Output of a DFT surrogate for possibly hypothetical materials (not calculations):

When crystalline Nb3YN4 on amorphous HfO2 is calculated with ML-DFT (r2SCAN) (remark: a learned potential made the glass), the unrelaxed work of separation is 2.20 J/m².
When a-ZrO2 with a crystalline AgIr metal gate is calculated with ML-DFT (r2SCAN) (remark: a learned potential made the glass), the unrelaxed work of separation is 1.10 J/m².
We ran ML-DFT (r2SCAN) on a-Al2O3 with a crystalline Ag3Ni metal gate (remark: a learned potential made the glass) and found that its unrelaxed work of separation is 0.74 J/m².
When crystalline Bi3V on amorphous ZrO2 with 4.5 O/nm² between them is calculated with ML-DFT (r2SCAN) (remark: a learned potential made the glass), the unrelaxed work of separation is 2.04 J/m².